Estimates for ideal, clean interfaces

Within surrogate r²SCAN+rVV10, Hf5Te4(110) (I4/m) grown on LaRh2(110) (Fd-3m) is found to have an interfacial work of separation of 2.54 J m-2. Within surrogate r²SCAN+rVV10, BaAg5(0001) (P6/mmm) grown on YbHg(111) (Pm-3m) is found to have an interfacial work of separation of 1.74 J m-2. Within surrogate r²SCAN+rVV10, SrTiO3(100) (Pm-3m) grown on Si3Ge(110) (P-4m2) [diamond structure (100)] is found to have an interfacial work of separation of 1.8 J m-2. Within surrogate r²SCAN+rVV10, the Os(0001)/rutile-structured GeO2(101) interface (remark: this method failed a lab check: a work of adhesion's change between two substrates) is found to have an interfacial work of separation of 1.91 J m-2. Nb(100) (Im-3m) grown on YB12(100) (Fm-3m) was studied in surrogate r²SCAN+rVV10, where its interfacial work of separation equals 5.02 J m-2. Within surrogate r²SCAN+rVV10, Pm-3n Nb3Pt(110) on P6/mmm HfB2(10-11) is found to have an interfacial work of separation of 4.51 J m-2. Within surrogate r²SCAN+rVV10, Cu2CdSiS4(110) (Pmn2_1) grown on RbN3(101) (I4/mcm) is found to have an interfacial work of separation of 0.59 J m-2. Within surrogate r²SCAN+rVV10, V(110) (Im-3m) grown on MoB2(01-12) (R-3m) is found to have an interfacial work of separation of 5.48 J m-2.